Task: estimate the ML-r2SCAN+D3 result for melt-quenched amorphous Te-Se-As (36 at.% Se and 26 at.% As, balance Te) (remark: a learned potential made the glass).
Answer: predicted gap without tail states 1.2 eV

Task: estimate the ML-hybrid DFT (HSE06) result for a-Ga-Ge (17 at.% Ge, balance Ga) (remark: a learned potential made the glass).
Answer: predicted gap without tail states 1.9 eV

Q: What does ML-hybrid DFT (HSE06) give for amorphous Al52Si48 oxynitride with 36% N (remark: a learned potential made the glass)?
A: The predicted gap with tail states is 4.3 eV.

Task: estimate the ML-hybrid DFT (HSE06) result for melt-quenched amorphous Si24.9Mg18O35.4N21.7 (remark: a learned potential made the glass).
Answer: predicted gap with tail states 4.2 eV

Q: What does ML-r2SCAN+D3 give for melt-quenched amorphous Ge-As-Se-Te-Ga (22 at.% As, 22 at.% Se, 16 at.% Te and 10 at.% Ga, balance Ge) (remark: a learned potential made the glass)?
A: The predicted gap without tail states is 1.3 eV.

Task: estimate the ML-hybrid DFT (HSE06) result for melt-quenched amorphous silicon aluminum strontium oxide (Si0.51Al0.29Sr0.2O1.655) (remark: a learned potential made the glass).
Answer: predicted gap with tail states 5.5 eV

Q: What does ML-hybrid DFT (HSE06) give for melt-quenched amorphous Se-As-Zr-Si (33 at.% As, 19 at.% Zr and 10 at.% Si, balance Se) (remark: a learned potential made the glass)?
A: The predicted gap without tail states is 2.1 eV.

Q: What does ML-r2SCAN+D3 give for amorphous Ge41Sb12As4Se43 (remark: a learned potential made the glass)?
A: The predicted gap without tail states is 1.3 eV.